MoZrBN (Cmcm, orthorhombic) by ML-DFT (r2SCAN) -> formation enthalpy -1.17 eV/atom
HgMg4S5 (I-4) by ML-DFT (r2SCAN) -> bulk modulus K 60 GPa
K(110)/WSi2(001) by ML-r2SCAN+rVV10 (remark: this method failed a lab check) -> work of interfacial separation per unit area 1.21 J/m^2
amorphous Hf0.8Y0.2O1.16N0.5 in contact with InGaAs2 by ML-r2SCAN with hybrid band edges (remark: a learned potential made the glass; this method failed a lab check) -> electron injection barrier 2.25 eV
HgAg2GeTe2S2 (C2, monoclinic), Pt-for-Ge substitution by ML-r2SCAN+rVV10 with HSE06 band edges (remark: further charges may be stable) -> (-/0) defect level above the top of the valence band 0.64 eV
K3RhBr6 (C2/m) by ML-r2SCAN+rVV10 -> m_h 8.3 m_e
Tl3Sr5 (I4/mcm, tetragonal) by ML-DFT (r2SCAN) -> estimated electronic band gap 0.00 eV
Cd3PI2 (P-3m1) by ML-r2SCAN+rVV10 -> effective mass of electrons 0.232 m_e
amorphous As75W16Al9 oxide by ML-DFT (r2SCAN) (remark: a learned potential made the glass) -> per-atom formation energy -2.02 eV/atom
CoAl(110)/WO3(010) by ML-r2SCAN+rVV10 (remark: this method failed a lab check) -> work of interfacial separation per unit area 1.01 J/m^2
trigonal ZrSe2(0001) contacted by orthorhombic Ru2Si(001) by ML-r2SCAN+rVV10 with HSE06 band edges (remark: this method failed a lab check) -> electron injection barrier 0.15 eV
Zn2P2Se7 (C2/m), Li on Zn's site by ML-DD-RSH-CAM (remark: further charges may be stable) -> (-/0) defect level above the top of the valence band 0.36 eV